| Crystal | Functional | Remark | Work of separation [J/m²] |
|---|---|---|---|
| FePt(001) covered by Mg(10-11) | ML-r2SCAN+rVV10 | this method failed a lab check | 3.57 |
| hexagonal GaN(10-10) covered by TlInSe2(100) | ML-r2SCAN+rVV10 | this method failed a lab check | 0.70 |
| TaMoN(001) covered by Sn(100) | ML-r2SCAN+rVV10 | this method failed a lab check | 1.25 |
| hexagonal Co(10-11) covered by BaF2(110) | ML-r2SCAN+rVV10 | this method failed a lab check | 0.79 |
| I4/mmm Ba2ZnN2(110) on F-43m ZnSe(100) | ML-r2SCAN+rVV10 | this method failed a lab check | 1.14 |
| AlInAs2(100) [zincblende (110)] covered by Li(100), fit 2 | ML-r2SCAN+rVV10 | this method failed a lab check | 1.52 |
| Na2PtO2(011) covered by TaS3(10-2) | ML-r2SCAN+rVV10 | this method failed a lab check | 0.50 |
| Fe2B(101) covered by Ba2SnO4(001) | ML-r2SCAN+rVV10 | this method failed a lab check | 1.30 |
| zinc-blende BN(110) covered by trigonal GeO2(10-10) | ML-r2SCAN+rVV10 | this method failed a lab check | 2.04 |
| Pca21 HfO2(100) on P4/nmm BaHI(001) | ML-r2SCAN+rVV10 | this method failed a lab check | 0.38 |
| I-4 ZnGa2Te4(100) on I-42d CuGaTe2(110) | ML-r2SCAN+rVV10 | this method failed a lab check | 0.30 |
| Ta3N5(001) covered by orthorhombic perovskite BaTiO3(010) | ML-r2SCAN+rVV10 | this method failed a lab check | 1.68 |
| Li3P(10-11) covered by Ta2N(0001) | ML-r2SCAN+rVV10 | this method failed a lab check | 1.98 |
| zinc-blende BN(100) covered by BaZrO3(110) | ML-r2SCAN+rVV10 | this method failed a lab check | 2.74 |
| AlInN2(100) [wurtzite (11-20)] covered by Cu2ZnSiS4(010) | ML-r2SCAN+rVV10 | this method failed a lab check | 1.00 |
| Sr2Ge(001) covered by MgAg(110) | ML-r2SCAN+rVV10 | this method failed a lab check | 1.14 |
| CdTe(111)A covered by Nb(110), fit 2 | ML-r2SCAN+rVV10 | this method failed a lab check | 1.93 |
| Cr3C2(001) covered by Tl2PtCl6(111) | ML-r2SCAN+rVV10 | this method failed a lab check | 1.80 |
| Fm-3m LiBr(100) on Cmce Ga(111) | ML-r2SCAN+rVV10 | this method failed a lab check | 0.35 |
| cubic CuI(110) covered by CaZrO3(010) | ML-r2SCAN+rVV10 | this method failed a lab check | 0.58 |
| WSe2(0001) covered by Co2FeSi(110) | ML-r2SCAN+rVV10 | this method failed a lab check | 0.78 |
| BaTe(100) covered by Dy2O3(110) | ML-r2SCAN+rVV10 | this method failed a lab check | 0.67 |
| BaTe(100) covered by Pt(111) | ML-r2SCAN+rVV10 | this method failed a lab check | 1.59 |
| KLaTe2(0001) covered by CdGeAs2(110) | ML-r2SCAN+rVV10 | this method failed a lab check | 0.21 |
| Sb2Se3(100) covered by LiCl(100) | ML-r2SCAN+rVV10 | this method failed a lab check | 0.18 |
| I4/mmm WSi2(001) on P42/mnm TiO2(110) | ML-r2SCAN+rVV10 | this method failed a lab check | 1.47 |
| Ba2HfS4(001) covered by Au(111) | ML-r2SCAN+rVV10 | this method failed a lab check | 0.90 |
| SrGa2Te4(110) covered by Nb(110), fit 2 | ML-r2SCAN+rVV10 | this method failed a lab check | 2.16 |
| Fm-3m BaO(100) on Fd-3m MgIn2S4(100) | ML-r2SCAN+rVV10 | this method failed a lab check | 0.61 |
| MgTe(11-20) covered by MoP(10-11) | ML-r2SCAN+rVV10 | this method failed a lab check | 1.30 |
| PtSi(101) covered by Ta(100), fit 2 | ML-r2SCAN+rVV10 | this method failed a lab check | 4.37 |
| NiAs(10-10) covered by SrRuO3(100) | ML-r2SCAN+rVV10 | this method failed a lab check | 1.39 |